Surrogate-model predictions

At the ML-estimated DFT-HSE06 level, a phosphorus dopant on a silicon site complexed with a calcium dopant on a silicon site (PSi–CaSi) in Si2N2O (Cmc21) shows a binding energy for (Ca_Si–P_Si) (q = +1) from Ca_Si (q = 0) + P_Si (q = +1) (positive = bound) of 0.92 eV.

At the estimated DFT-HSE06 level, B on In's site next to interstitial Co in InGaZnO4 (P2/m) (an ordered alloy) shows a binding energy for neutral defects (positive = bound) of 0.86 eV.

According to ML-DFT-HSE06, a niobium dopant on a carbon site complexed with a beryllium dopant on a silicon site (NbC–BeSi) in 4H-SiC (remark: shallow levels aren't counted) has a (0/1−) level relative to the valence band maximum of 1.4 eV.

According to ML-predicted DFT-r2SCAN, P migration by the interstitial mechanism in GeO2 (P3121) (α-quartz, charge +3) has a migration barrier of 1.53 eV.

At the ML-DFT-HSE06 level, Ca migration by the vacancy mechanism in BAs (F-43m) (zinc-blende, on B's site, paired with a vacancy of B, charge 0) shows a migration barrier of 3.71 eV.

At the surrogate DFT-r2SCAN level, gallium diffusing interstitially in CaF2 (Fm-3m) (fluorite-type, q = -1) shows a migration barrier of 0.8 eV.

According to estimated DFT-r2SCAN, diffusion of the C_Ru-V_Ru complex in Ru (P63/mmc) (hcp) has a migration barrier of 1.47 eV.

According to estimated DFT-HSE06, a hydrogen interstitial complexed with a selenium dopant on an oxygen site (H_i–Se_O) in hexagonal La2O3 (remark: shallow levels aren't counted) has a (7+/5+) level relative to the valence band maximum of 0.49 eV.

At the surrogate DFT-HSE06 level, a hydrogen interstitial complexed with a cadmium dopant on an aluminum site (H_i–Cd_Al) in α-Al2O3 (remark: shallow levels aren't counted) shows a (1+/0) level relative to the valence band maximum of 0.57 eV.

At the ML-DFT-HSE06 level, a lithium dopant on a silicon site complexed with a calcium dopant on a silicon site (LiSi–CaSi) in α-quartz SiO2 (P3221) (remark: shallow levels aren't counted) shows a (0/1−) level relative to the valence band maximum of 2.37 eV.

At the estimated DFT-HSE06 level, an iron interstitial complexed with a silicon dopant on an oxygen site (Fe_i–Si_O) in monoclinic HfO2 (remark: shallow levels aren't counted) shows a (2+/1+) level relative to the valence band maximum of 2.76 eV.

At the ML-estimated DFT-HSE06 level, a nitrogen interstitial complexed with a sulfur dopant on a phosphorus site (N_i–S_P) in zinc-blende InP (F-43m) shows a binding energy for Fermi level in the middle of the gap (positive = bound) of 0.42 eV.

According to surrogate DFT-HSE06, Nb on B's site next to interstitial H in BN (F-43m) has a binding energy for (Nb_B–H_i) (q = +1) from Nb_B (q = 0) + H_i (q = +1) (positive = bound) of 2.52 eV.

At the ML-DFT-HSE06 level, a potassium interstitial complexed with nitrogen at a substitutional site (K_i–N_Si) in diamond cubic Si shows a binding energy for (N_Si–K_i) (q = 0) from N_Si (q = -1) + K_i (q = +1) (positive = bound) of 1.21 eV.

According to ML-estimated DFT-r2SCAN, beryllium diffusing interstitially in Si3N4 (P63/m) (β-phase, q = 0) has a migration barrier of 0.62 eV.

At the ML-predicted DFT-r2SCAN level, gallium diffusing interstitially in ZrSiO4 (I41/amd) (zircon-type, q = +1) shows a migration barrier of 0.19 eV.

At the surrogate DFT-HSE06 level, a hydrogen interstitial complexed with a beryllium interstitial (H_i–Be_i) in zinc-blende SiGe (compositionally ordered alloy) shows a binding energy for (Be_i–H_i) (q = +1) from Be_i (q = 0) + H_i (q = +1) (positive = bound) of 1.48 eV.

At the ML-estimated DFT-HSE06 level, an oxygen interstitial complexed with a fluorine interstitial (O_i–F_i) in B3 AlAs shows a binding energy for (F_i–O_i) (q = +1) from F_i (q = +1) + O_i (q = 0) (positive = bound) of 0.47 eV.

According to estimated DFT-HSE06, interstitial Cu next to interstitial Ni in HfSiO4 (I41/amd) has a binding energy for (Cu_i–Ni_i) (q = +5) from Cu_i (q = +2) + Ni_i (q = +3) (positive = bound) of -1.71 eV.

At the ML-estimated DFT-r2SCAN level, diffusion of the Lu_Zn-V_Zn complex in ZnS (F-43m) (zinc-blende, q = -1) shows a migration barrier of 1.59 eV.

At the estimated DFT-r2SCAN level, diffusion of the W_Zn-V_Zn complex in ZnTe (F-43m) (zinc-blende, q = -1) shows a migration barrier of 1.68 eV.

According to ML-estimated DFT-HSE06, chlorine diffusing interstitially in ZrO2 (P21/c) (monoclinic, q = +3) has a migration barrier of 2.25 eV.

According to ML-estimated DFT-HSE06, B on C's site next to Cl on C's site in C (Fd-3m) has a binding energy for (B_C–Cl_C) (q = +1) from B_C (q = -1) + Cl_C (q = +2) (positive = bound) of 3.36 eV.

At the ML-DFT-HSE06 level, a hafnium dopant on an yttrium site complexed with a chlorine dopant on an oxygen site (HfY–ClO) in cubic Y2O3 (remark: shallow levels aren't counted) shows a (4+/2+) level's depth below the conduction band minimum of 5.66 eV.

At the ML-predicted DFT-HSE06 level, an yttrium dopant on a hafnium site complexed with an iron dopant on a hafnium site (YHf–FeHf) in HfZrO4 (Pc) (compositionally ordered alloy) shows a binding energy for Fermi level at the host's own trapped hole's level (positive = bound) of 0.25 eV.

According to ML-predicted DFT-HSE06, an aluminum vacancy complexed with an indium dopant on an aluminum site (VAl–InAl) in wurtzite AlN (remark: shallow levels aren't counted) has a (1+/0) level's depth below the conduction band minimum of 4.66 eV.

According to ML-DFT-HSE06, a nickel interstitial complexed with a tantalum dopant on a tin site (Ni_i–Ta_Sn) in rutile SnO2 has a binding energy for (Ta_Sn–Ni_i) (q = +2) from Ta_Sn (q = +1) + Ni_i (q = +1) (positive = bound) of -0.36 eV.

According to ML-DFT-HSE06, Br on O's site next to P on Ga's site in β-Ga2O3 (C2/m) has a binding energy for (Br_O–P_Ga) (q = +1) from Br_O (q = +1) + P_Ga (q = 0) (positive = bound) of 0.44 eV.

At the ML-predicted DFT-HSE06 level, a selenium dopant on an oxygen site complexed with an arsenic dopant on a beryllium site (SeO–AsBe) in bromellite (BeO) shows a binding energy for (As_Be–Se_O) (q = -3) from As_Be (q = -3) + Se_O (q = 0) (positive = bound) of 1.54 eV.

According to ML-DFT-HSE06, a nitrogen interstitial complexed with a fluorine dopant on an oxygen site (N_i–F_O) in anatase TiO2 (remark: shallow levels aren't counted) has a (1+/0) level relative to the valence band maximum of 2.36 eV.

According to estimated DFT-HSE06, Cd on Ga's site next to interstitial Cr in wurtzite GaN (P63mc) (remark: shallow levels aren't counted) has a (1+/0) level relative to the valence band maximum of 2.23 eV.

At the estimated DFT-HSE06 level, a nitrogen dopant on an arsenic site complexed with a carbon dopant on a gallium site (NAs–CGa) in zinc-blende GaAs shows a binding energy for neutral defects (positive = bound) of 0.37 eV.